Estimates for ideal, clean interfaces

hexagonal Nd(0001) on C15 YPt2(111)
functional: ML-estimated r2SCAN+rVV10
work of separation W_sep: 3.1 J m⁻²

bcc Ta(110) on monoclinic InGa3N4(010) [wurtzite (11-20)]
functional: ML-estimated r2SCAN+rVV10
remark: this method failed a lab check: work of separation
work of separation W_sep: 3.5 J m⁻²

pyrochlore Bi2Ru2O7(111) on trigonal ZrTe2(0001)
functional: ML-estimated r2SCAN+rVV10
work of separation W_sep: 0.4 J m⁻²

fcc Co(100) on bcc Na(111)
functional: ML-estimated r2SCAN+rVV10
work of separation W_sep: 1.4 J m⁻²

bcc W(110) on rhombohedral B13C2(01-12)
functional: ML-estimated r2SCAN+rVV10
work of separation W_sep: 5.4 J m⁻²

Fm-3m Ag(111) on P-3m1 ZrS2(0001)
functional: ML-estimated r2SCAN+rVV10
remark: this method failed a lab check: work of separation
work of separation W_sep: 0.8 J m⁻²

β-TeO3(10-11) on orthorhombic CaSc2O4(001)
functional: ML-estimated r2SCAN+rVV10
work of separation W_sep: 1.8 J m⁻²

tetragonal HfH2(101) on cubic BaO(100)
functional: ML-estimated r2SCAN+rVV10
remark: this method failed a lab check: work of separation
work of separation W_sep: 0.8 J m⁻²

P212121 BaGeO3(001) on I4/mcm KInTe2(211)
functional: ML-estimated r2SCAN+rVV10
work of separation W_sep: 0.6 J m⁻²

cubic ScAl3(100) on hexagonal VP(10-10)
functional: ML-estimated r2SCAN+rVV10
work of separation W_sep: 2.3 J m⁻²

Cd(0001)/Si2N2O(010) (sinoite type)
functional: ML-estimated r2SCAN+rVV10
remark: this method failed its lab check
work of separation W_sep: 0.9 J m⁻²

α-V2C(010) on SnSe(100) [Pnma]
functional: ML-estimated r2SCAN+rVV10
remark: this method failed a lab check: work of separation
work of separation W_sep: 2 J m⁻²